# Machine-learning estimates (not first-principles results)

| Crystal | Symmetry | System | Method | Remark | Charge-state transition level (0/1−) referenced to the VBM [eV] |
|---|---|---|---|---|---|
| C6H5N2O6Rb | P21/c | Mg on Rb's site | ML-DFT-HSE06 | further charges may be stable | 3.28 |